crystal	functional	remark	estimated band gap Eg excluding band-tail states [eV]
a-Sb–Te–Se (12 at.% Sb, 47 at.% Te and 41 at.% Se)	ML-r2SCAN+D3	a learned potential made the glass	0.97